Estimated by a model fitted to DFT

| Compound | Method | Remark | Work of separation W_sep [J m⁻²] |
|---|---|---|---|
| Pnma SrRuO3(010) on top of Fm-3m Al(110) | ML-r²SCAN+rVV10 | - | 3.21 |
| Fd-3m TiW(111) [bcc (111)] on P63/mmc Ti(0001) | ML-r²SCAN+rVV10 | - | 5.05 |
| P4/mmm MnPt(001) on top of I-4 Cu2ZnSnSe4(100) | ML-r²SCAN+rVV10 | this method failed a lab check: work of separation | 2.17 |
| Pmmn Ag3Sn(100) on top of P2_1/m TaSe3(10-1) | ML-r²SCAN+rVV10 | - | 0.5 |
| Pn-3m Ag2O(110) on P21/m ZrSe3(001) | ML-r²SCAN+rVV10 | - | 0.77 |
| P6_3/mmc Co(0001) on top of P2_1/c MoO2(100) | ML-r²SCAN+rVV10 | - | 2.1 |
| Pm-3m SmRh(110) on top of Pnma GeSe(100) | ML-r²SCAN+rVV10 | this method failed a lab check: work of separation | 1.66 |
| Fm-3m Pb(100) on top of Pnma ZrPtGe(100) | ML-r²SCAN+rVV10 | - | 2.21 |
| Pa-3 CuS2(110) on R-3c Al2O3(01-12) | ML-r²SCAN+rVV10 | this method failed a lab check: work of separation | 0.56 |
| Fd-3m Si(111) on top of Cmcm BaPdS2(010) | ML-r²SCAN+rVV10 | - | 1.3 |
| P31c Si3N4(10-10) on top of Fm-3m PbTe(110) | ML-r²SCAN+rVV10 | - | 1.27 |
| Pm-3m SrZrO3(100) on top of Fd-3m Ge(111) | ML-r²SCAN+rVV10 | - | 1.03 |
| P6_3/mmc V2GaC(10-10) on top of Fm-3m PbSe(100) | ML-r²SCAN+rVV10 | this method failed a lab check: work of separation | 0.84 |
| I-43d Bi4Si3O12(110) on top of F-43m InAs(110) | ML-r²SCAN+rVV10 | - | 0.46 |
| Imma BaAg2(011) on Fm-3m ZrN(100) | ML-r²SCAN+rVV10 | - | 1 |
| I4/mmm Gd2BiO2(101) on top of Fdd2 Y3Ge5(010) | ML-r²SCAN+rVV10 | - | 1.33 |
| Pbam Y4C5(010) on top of Fm-3m DyH2(111) | ML-r²SCAN+rVV10 | - | 2.24 |
| Fm-3m VH2(111) on top of Fm-3m NiSi2(111) | ML-r²SCAN+rVV10 | - | 1.69 |
| P4/mmm FeNi(001) on top of R-3c NaNO3(0001) | ML-r²SCAN+rVV10 | this method failed a lab check: work of separation | 2.06 |
| Pmmn Ag3Sn(100) on R-3m KErTe2(11-20) | ML-r²SCAN+rVV10 | this method failed a lab check: work of separation | 0.74 |
| Pmmn Cu3Sn(001) on R-3m KYS2(10-14) | ML-r²SCAN+rVV10 | this method failed a lab check: work of separation | 0.64 |
| Pm-3n Nb3Au(100) on Pnma HfSi(210) | ML-r²SCAN+rVV10 | - | 3.89 |
| I4/mmm TaNi2(001) on top of P-3m1 BaMg2Bi2(10-11) | ML-r²SCAN+rVV10 | this method failed a lab check: work of separation | 1.78 |
| P63/mmc Ti2AlN(0001) on Fd-3m C(100) | ML-r²SCAN+rVV10 | this method failed a lab check: work of separation | 6.07 |
| Pm-3m ScAl3(110) on top of Pbcn CaB2O4(001) | ML-r²SCAN+rVV10 | this method failed a lab check: work of separation | 0.66 |
| Im-3m V(110) on Pm-3n Nb3Pt(110) | ML-r²SCAN+rVV10 | - | 4.92 |
| Ir(001) on PbF2(110) (fluorite structure) | ML-r²SCAN+rVV10 | this method failed a lab check: a work of adhesion's change between two substrates | 0.83 |
| I4/mmm In(101) on top of Fmmm Rb2P3(111) | ML-r²SCAN+rVV10 | this method failed a lab check: work of separation | 0.49 |
| F-43m GaP(111)B on top of Pmn2_1 Cu2MgSiSe4(010) | ML-r²SCAN+rVV10 | - | 0.83 |
| Fm-3m TiC(100) on I-42d ZnSnSb2(110) | ML-r²SCAN+rVV10 | this method failed a lab check: work of separation | 1.1 |
| Pmn2_1 WTe2(001) on top of I4/mmm Ba4Sb2O(001) | ML-r²SCAN+rVV10 | this method failed a lab check: work of separation | 0.49 |
| I4/mmm NbPd3(112) on top of P6_3mc MoN(11-20) | ML-r²SCAN+rVV10 | - | 4.01 |